# Machine-learning estimates for possibly hypothetical materials (not calculations)

At the ML-r2SCAN+rVV10 level, hexagonal WN(10-10) on tetragonal TiSb2(112) (remark: this method failed a lab check) shows a work of separation of 1.27 J/m².

According to ML-r2SCAN+rVV10, cubic NaH(100) on cubic TmIn3(111) (remark: this method failed a lab check) has a work of separation of 0.65 J/m².

According to ML-r2SCAN+rVV10, cubic GaSb(110) on rhombohedral NdAlO3(10-14) (remark: this method failed a lab check) has a work of separation of 0.66 J/m².

At the ML-r2SCAN+rVV10 level, tetragonal CuAu(110) on trigonal Se(10-10) (remark: this method failed a lab check) shows a work of separation of 1.19 J/m².

According to ML-r2SCAN+rVV10, rhombohedral Bi(0001) on cubic PbSe(110) (remark: this method failed a lab check) has a work of separation of 0.42 J/m².

At the ML-r2SCAN+rVV10 level, orthorhombic SnS(100) on cubic TiC(100) (remark: this method failed a lab check) shows a work of separation of 0.66 J/m².

According to ML-r2SCAN+rVV10, Fd-3m C(111) on Pnma PbSe(100) (remark: this method failed a lab check) has a work of separation of 1.57 J/m².

According to ML-r2SCAN+rVV10, P3121 AlPO4(0001) on P-31m SrSb2O6(10-11) (remark: this method failed a lab check) has a work of separation of 1.75 J/m².